Estimates for ideal, clean interfaces

Formula; Method; Remark; W_sep [J/m2]
orthorhombic Nb₅B₆(010)/β-Co(110); ML-estimated r2SCAN+rVV10; -; 4.21
delafossite PtCoO₂(0001)/orthorhombic Ni₂Si(100); ML-estimated r2SCAN+rVV10; -; 5.33
Ba(110) on YTaO4(010) (M′-fergusonite structure); ML-estimated r2SCAN+rVV10; this method failed a lab check: a work of adhesion's change between two substrates; 0.92
orthorhombic PtGe₂(110)/rhombohedral CuInO₂(112̄0); ML-estimated r2SCAN+rVV10; this method failed a lab check: work of separation; 1.28
monoclinic CoGe(100)/quartz-type AlAsO₄(011̄2); ML-estimated r2SCAN+rVV10; this method failed a lab check: work of separation; 1.34
monoclinic Sr₂Ru₃O₁₀(101̄)/cubic ZnS(110); ML-estimated r2SCAN+rVV10; this method failed a lab check: work of separation; 0.77
Zr(0001) on a LiCl(110) substrate; ML-estimated r2SCAN+rVV10; this method failed a lab check: a work of adhesion's change between two substrates; 0.86
orthorhombic Fe₃Al₂Si₄(010)/fluorite-type DyH₂(110); ML-estimated r2SCAN+rVV10; -; 2.33
tetragonal BaTiO₃(110)/cubic SrZrO₃(100); ML-estimated r2SCAN+rVV10; -; 1.58
orthorhombic Ru₄Si₃(001)/monoclinic Cu₆Sn₅(110); ML-estimated r2SCAN+rVV10; -; 3.07
tetragonal Mo₅Si₃(110)/monoclinic HgCdO₂(111̄); ML-estimated r2SCAN+rVV10; this method failed a lab check: work of separation; 2.78
hexagonal Hf₅Ge₃(101̄0)/orthorhombic Bi₂TeO₆(010); ML-estimated r2SCAN+rVV10; this method failed a lab check: work of separation; 5.27
I41/amd WB(001) on P63/mmc Zn(0001); ML-estimated r2SCAN+rVV10; -; 2.41
delafossite PtCoO₂(0001)/orthorhombic Ag₃PS₄(010); ML-estimated r2SCAN+rVV10; this method failed a lab check: work of separation; 2.64
cubic NbN(100)/tetragonal Ba₂ZnN₂(110); ML-estimated r2SCAN+rVV10; this method failed a lab check: work of separation; 1.43
orthorhombic Ru₄Si₃(001)/orthorhombic LaRh(010); ML-estimated r2SCAN+rVV10; -; 3.07
P63mc BeO(10-10) on Pnma BaCO3(100); ML-estimated r2SCAN+rVV10; -; 1
anti-K2NiF4-type Ca₄Bi₂O(001)/cubic SiC₂N₄(100); ML-estimated r2SCAN+rVV10; -; 0.83
Fm-3m Pd(110) on P42/mnm RuO2(100); ML-estimated r2SCAN+rVV10; -; 1.99
P2/c MgWO4(110) on Cmce Bi2TeO6(010); ML-estimated r2SCAN+rVV10; -; 1.22
hexagonal YCu₅(0001)/cubic BN(111)A; ML-estimated r2SCAN+rVV10; this method failed a lab check: work of separation; 2.76
tetragonal MnAl(001)/orthorhombic SrHfO₃(101); ML-estimated r2SCAN+rVV10; this method failed a lab check: work of separation; 1.73
TiSi₂(021) (Cmcm)/cubic GaN(110); ML-estimated r2SCAN+rVV10; this method failed a lab check: work of separation; 2.08
hexagonal NbN(101̄1)/hexagonal Mg(0001); ML-estimated r2SCAN+rVV10; -; 2.33
I41/amd WB(001) on F-43m ZnS(110); ML-estimated r2SCAN+rVV10; this method failed a lab check: work of separation; 1.08
CrB-type NiB(010)/cubic YB₆(110); ML-estimated r2SCAN+rVV10; -; 3.06
P6/mmm BaAg5(10-10) on Cmce KO(111); ML-estimated r2SCAN+rVV10; this method failed a lab check: work of separation; 0.44
α-Al(100)/cubic LaRh₂(110); ML-estimated r2SCAN+rVV10; -; 3.54
Ir(111) on a Sn-terminated Zr₂SnC(0001) substrate; ML-estimated r2SCAN+rVV10; this method has passed no lab check, and failed one on pairs that react; 3.81
Pm-3m Sr3BiN(110) on Fd-3m MgSc2S4(110); ML-estimated r2SCAN+rVV10; -; 1.55
Au(001) on a MgB₂(101̄1) substrate; ML-estimated r2SCAN+rVV10; this method has passed no lab check, and failed one on pairs that react; 2.53
B1 KF(100)/tetragonal BiOF(001); ML-estimated r2SCAN+rVV10; -; 0.52